Predictions of a model fitted to DFT for known or invented materials (not calculations):

ML-r2SCAN+rVV10 predicts that ML WSe$_{2}$ on a Sc (0001) electrode has a unrelaxed work of separation of 1.82 J/m².

an ML model of a learned potential gives amorphous YAlSiO$_{x}$ (Y:Al:Si = 44:31:25) a density of 3.88 g/cm³.

ML-DFT-r2SCAN predicts that a (010) slab of Ga1 O6 Sm3 (Cmc2$_{1}$, #36) (from the bulk band edges) (remark: 4f levels left out) has an ionization potential of 6.80 eV.

ML-r2SCAN+rVV10 gives Cd6 Ge1 Te8 (P$\bar{4}$2m, #111) a bulk modulus of 33.6 GPa.

ML-DFT-HSE06 predicts that Na3H2At (Pna21) has an estimated band gap of 4.24 eV.

ML-r2SCAN with HSE06's shift predicts that amorphous SiBaBO$_{x}$ (Si:Ba:B = 63:22:15) (remark: a learned potential made the glass; this method failed a lab check) has an estimated Tauc gap of 6.46 eV.

ML-r2SCAN+rVV10 with HSE06 band edges predicts that Fm-3m Au(100) on Fm-3m KCl(100), fit 2 (remark: this method failed a lab check) has an electron barrier of 3.39 eV.

ML-r2SCAN+rVV10 predicts that At1 Cd1 Sb1 (P2$_{1}$, #4) has a bulk modulus of 18.7 GPa.

ML-r2SCAN+rVV10 predicts that YbPd (111) (Pm$\bar{3}$m)/La$_{2}$SiO$_{5}$ (010) (P2$_{1}$/c) (remark: this method failed a lab check) has a work of separation of 1.30 J/m².

ML-r2SCAN+rVV10 predicts that Cs1 Li2 Se4 Ta1 (Ama2, #40) has a hole mass of 1.45 m_e.

ML-r2SCAN+rVV10 with HSE06 band edges gives a LaCuOS (102) (P4/nmm)/CuGaS$_{2}$ (110) (I$\bar{4}$2d) heterostructure a valence offset (film less substrate) of 0.14 eV.

ML-DFT-r2SCAN predicts that Ge1 K4 Sn1 Zn2 (Amm2, #38) has a mean electron effective mass of 0.66 electron masses.